Machine-learning estimates, not calculations

| Compound | Space group | Case | Method | Remark | Result |
|---|---|---|---|---|---|
| alpha-Al₂O₃ | R3̄c, No. 167 | iron–copper complex (Feᵢ–Cuᵢ) | surrogate HSE06 | shallow levels aren't counted | E(6+/5+) - E_VBM 0.03 eV |
| wurtzite AlN | P6₃mc, No. 186 | zinc–iron complex (Zn(Al)–Fe(Al)) | ML-predicted HSE06 | shallow levels aren't counted | E(0/1-) - E_VBM 1.15 eV |
| bixbyite In₂O₃ | - | selenium–fluorine complex (Se(O)–F(O)) | ML-predicted HSE06 | shallow levels aren't counted | E(7+/5+) - E_VBM 0.28 eV |
| monoclinic HfO₂ | - | nitrogen–boron complex (Nᵢ–B(Hf)) | surrogate HSE06 | - | E_bind (positive means attraction) for B(Hf)¹⁺ + Nᵢ³⁺ ⇌ (B(Hf)–Nᵢ)⁴⁺ 3.05 eV |
| h-BN | - | magnesium–chlorine complex (Mg(B)–Cl(N)) | ML-estimated HSE06 | - | E_bind (positive means attraction) for Cl(N)¹⁺ + Mg(B)¹⁻ ⇌ (Cl(N)–Mg(B))⁰ 2.54 eV |
| wurtzite GaN | - | migration of the silver interstitial, +1 charge state | estimated HSE06 | - | migration barrier 0.68 eV |
| zinc blende AlAs | - | tungsten–oxygen complex (W(Al)–O(As)) | ML-estimated HSE06 | - | E_bind (positive means attraction) for O(As)¹⁺ + W(Al)¹⁺ ⇌ (O(As)–W(Al))²⁺ 0.88 eV |
| 4H-SiC | P63mc | B on C's site next to Sr on C's site | ML-estimated HSE06 | - | E_bind (positive means attraction) for B(C)¹⁺ + Sr(C)²⁺ ⇌ (B(C)–Sr(C))³⁺ 1.84 eV |
| wurtzite ZnO | P63mc | Nb on Zn's site next to interstitial Ni | ML-HSE06 | - | E_bind (positive means attraction) for Nb(Zn)²⁺ + Niᵢ¹⁺ ⇌ (Nb(Zn)–Niᵢ)³⁺ -0.66 eV |
| diamond-cubic Ge | Fd-3m | Te on Ge's site next to interstitial O | ML-predicted HSE06 | - | E_bind (positive means attraction) for Fermi energy at mid-gap 0.11 eV |
| C | Fd3̄m, No. 227 | copper–chlorine complex (Cuᵢ–Cl(C)) | ML-estimated HSE06 | shallow levels aren't counted | E(1-/2-) - E_VBM 4.88 eV |
| zinc blende BAs | - | migration of the rhenium interstitial, +2 charge state | ML-r2SCAN | - | migration barrier 2.3 eV |
| zinc-blende InP | F-43m | As on In's site next to O on P's site | ML-estimated HSE06 | shallow levels aren't counted | E(1+/0) - E_VBM 1.19 eV |
| CuAu-I ordered InGaAs2 | P-4m2 | Fe on In's site next to interstitial H, an ordered alloy | estimated HSE06 | - | E_bind (positive means attraction) for Fe(In)¹⁻ + Hᵢ¹⁺ ⇌ (Fe(In)–Hᵢ)⁰ 0.8 eV |
| ZrSiO₄ | I4₁/amd, No. 141 | molybdenum–aluminum complex (Mo(Zr)–Al(Zr)) | ML-HSE06 | shallow levels aren't counted | E(1-/2-) - E_VBM 5.4 eV |
| A-type La₂O₃ | - | nickel–vacancy complex (Niᵢ–Va(La)) | estimated HSE06 | - | E_bind (positive means attraction) for Va(La)³⁻ + Niᵢ¹⁺ ⇌ (Va(La)–Niᵢ)²⁻ 1.85 eV |
| monoclinic ZrO₂ | - | Va(Zr)-mediated Re(Zr) diffusion, -1 charge state | surrogate r2SCAN | - | migration barrier 3.35 eV |
| InGaZnO₄ (indium gallium zinc oxide) | P2/m, No. 10 | vacancy–indium complex (Va(Ga)–In(Zn)), an ordered alloy | ML-estimated HSE06 | - | E_bind (positive means attraction) for neutral pair from neutral constituents 1.84 eV |
| romarchite (SnO) | - | silicon–carbon complex (Si(Sn)–C(O)) | surrogate HSE06 | - | E_bind (positive means attraction) for C(O)⁰ + Si(Sn)⁰ ⇌ (C(O)–Si(Sn))⁰ 0.51 eV |
| Nb | Im-3m | Ru migration by the vacancy mechanism, bcc, on Nb's site, paired with a vacancy of Nb | ML-r2SCAN | - | migration barrier 1.37 eV |
| fluorite-type CaF₂ | - | migration of the zirconium interstitial, +2 charge state | ML-estimated r2SCAN | - | migration barrier 2.43 eV |
| Y3Al5O12 | Ia-3d | Br migration by the interstitial mechanism, garnet, charge -1 | ML-predicted r2SCAN | - | migration barrier 1.1 eV |
| zinc blende GaAs | F4̄3m, No. 216 | sulfur–rhenium complex (S(As)–Re(Ga)) | ML-predicted HSE06 | - | E_bind (positive means attraction) for Re(Ga)⁰ + S(As)¹⁺ ⇌ (Re(Ga)–S(As))¹⁺ 0.34 eV |
| β-Ga2O3 | C2/m | Al on Ga's site next to interstitial Fe | surrogate HSE06 | shallow levels aren't counted | E(1+/0) - E_VBM 3.74 eV |
| zinc blende Si₀.₅Ge₀.₅ | - | silicon–phosphorus complex (Siᵢ–P(Ge)), an ordered alloy | ML-HSE06 | - | E_bind (positive means attraction) for P(Ge)¹⁺ + Siᵢ⁰ + e⁻ ⇌ (P(Ge)–Siᵢ)⁰ 0.83 eV |
| sinoite (Si₂N₂O) | - | hydrogen–zirconium complex (Hᵢ–Zr(Si)) | ML-estimated HSE06 | - | E_bind (positive means attraction) for Zr(Si)⁰ + Hᵢ¹⁺ ⇌ (Zr(Si)–Hᵢ)¹⁺ 0.51 eV |
| zinc blende ZnS | - | migration of the cobalt interstitial, +1 charge state | estimated r2SCAN | - | migration barrier 0.6 eV |
| 2H-MoS₂ | - | potassium–gallium complex (Kᵢ–Ga(Mo)) | surrogate HSE06 | - | E_bind (positive means attraction) for Ga(Mo)¹⁻ + Kᵢ¹⁺ ⇌ (Ga(Mo)–Kᵢ)⁰ 0.64 eV |
| diamond cubic Si | - | oxygen–nickel complex (Oᵢ–Niᵢ) | ML-HSE06 | - | E_bind (positive means attraction) for Fermi energy at the valence band edge 0.36 eV |
| HfZrO4 | Pc | B on Zr's site next to W on Hf's site, an ordered alloy | ML-predicted HSE06 | shallow levels aren't counted | E(2+/1+) - E_VBM 0.75 eV |
| Sc2O3 | Ia-3 | Br migration by the interstitial mechanism, bixbyite, charge +1 | estimated r2SCAN | - | migration barrier 1.36 eV |
| Cu2O | Pn-3m | C on O's site next to interstitial O | surrogate HSE06 | - | E_bind (positive means attraction) for neutral pair from neutral constituents 1.34 eV |